Estimates for ideal, clean interfaces

surrogate r²SCAN+rVV10 run on tetragonal Ti₅Se₄(100)/fcc Cu(110) finished: work of separation = 1.1 J/m²
surrogate r²SCAN+rVV10 run on hexagonal Hf(101̄1)/CrB-type TaB(010) finished: work of separation = 5.1 J/m²
surrogate r²SCAN+rVV10 run on trigonal SiTe₂(0001)/rhombohedral Sb(0001) finished: work of separation = 0.3 J/m²
surrogate r²SCAN+rVV10 run on Ce(111) on Li2CO3(001) (zabuyelite structure) (remark: this method failed a lab check: a work of adhesion's change between two substrates) finished: work of separation = 0.5 J/m²
surrogate r²SCAN+rVV10 run on β-W(110)/tetragonal Ti₃Ge(110) finished: work of separation = 4.7 J/m²
surrogate r²SCAN+rVV10 run on hexagonal Mg(101̄0)/tetragonal TiGa₃(112) finished: work of separation = 1.7 J/m²
surrogate r²SCAN+rVV10 run on P63/m Nb3Se4(10-10) on C2/m CuAl(11-2) finished: work of separation = 1.6 J/m²
surrogate r²SCAN+rVV10 run on cubic Th₃P₄(110)/monoclinic As₂Te₃(201) finished: work of separation = 1 J/m²
surrogate r²SCAN+rVV10 run on Pnnm PtGe2(101) on P63/mmc VP(10-10) finished: work of separation = 2.2 J/m²
surrogate r²SCAN+rVV10 run on V(110) coating on tugarinovite-type MoO₂(1̄01) (remark: this method has passed no lab check, and failed one on pairs that react) finished: work of separation = 4.6 J/m²
surrogate r²SCAN+rVV10 run on cubic Laves phase YNi₂(111)/tetragonal CuAl₂(110) finished: work of separation = 3.5 J/m²
surrogate r²SCAN+rVV10 run on Pnma BiF3(101) on Ibam Ba2ZnSb2(011) finished: work of separation = 1 J/m²